Rough figures, taken from calculations and perturbed at random.

If you need the segregation energy E_seg from the bulk for In substituting for Si in plane 4 (site 1, 4 Si neighbors) at the a-Pt₀.₅₀Si₀.₅₀/Si interface, sample 3, approximate r²SCAN (VASP, relaxed, k points: 4, spin orbit: False) gives about -0.4 eV.
Method: approximate r²SCAN+rVV10; property: unrelaxed separation energy per unit area; structure: monolayer MoSi2N4 on Pt(111); value: 0.5 J/m^2.
Turning to Ca on Al's site next to Ge on Al's site in wurtzite AlN (P63mc), the approximate DFT (r2SCAN) (+2/+1) thermodynamic transition level above the valence band edge amounts to about -0.63 eV.
Modelling S on O's site next to interstitial Li in beta-Ga2O3 (C2/m) with approximate hybrid DFT (HSE06), one finds that the metastable (+2/+1) thermodynamic transition level above the valence band edge is 0.7 eV.
The approximate r²SCAN with HSE06 band edges value of the p-SBH for ZrSi2 on Si(001), with segregated Se (remark: this method failed its lab check) is 0.7 eV.
In the case of Re migration by the vacancy mechanism in Rh (Fm-3m, fcc, on Rh's site, paired with a vacancy of Rh), the E_a for diffusion from approximate DFT (r2SCAN) is 4.30 eV.
Based on approximate hybrid DFT (HSE06), the E_bind ((Si_Hf-Zr_Hf) (q = -2) formed from Si_Hf (q = -2) + Zr_Hf (q = 0), > 0 is attractive) for a pair made of a Si atom occupying a Hf lattice site and a Zr atom occupying a Hf lattice site in monoclinic hafnium oxide (remark: some electrons of Si_Hf–Zr_Hf(-2) may be the host's own; some electrons of Si_Hf(-2) may be the host's own) is estimated at about -0.2 eV.
The short answer is that the approximate DFT (r2SCAN) ΔG_seg at grain boundaries for Nb solute in Au at 500 K is -0.06 eV.
With exchange and correlation described by approximate r²SCAN+rVV10 with HSE06 band edges, the valence band offset of CdCl₂ with respect to Mg(OH)₂ for monolayer Mg(OH)₂ stacked on monolayer CdCl₂ (remark: this method failed a lab check: barrier for holes) is -3.50 eV.
Entry for a pair made of a C atom occupying a P lattice site and a vacant In site in ZB indium phosphide (remark: C_P–v_In can rearrange into a lower defect; v_In can rearrange into a lower defect): approximate hybrid DFT (HSE06) E_bind ((C_P-Va_In) (q = -3) formed from C_P (q = -1) + Va_In (q = -2), > 0 is attractive) = about -0.19 eV.
Our approximate hybrid DFT (HSE06) estimate of the ΔE for solute transfer (bulk GaN → bulk In₀.₂₅Ga₀.₇₅N) for selenium substituted for nitrogen at the interface of In₀.₂₅Ga₀.₇₅N grown on GaN(0001) (impurity sheet density 2.85×10¹⁴ cm⁻²) is about -0.4 eV.
